Estimated by a model fitted to DFT

- P42/mnm MoO2(101) on P4/mbm Hf3Ge2(110): surrogate r2SCAN+rVV10 work of separation (WoS) 3.62 J/m^2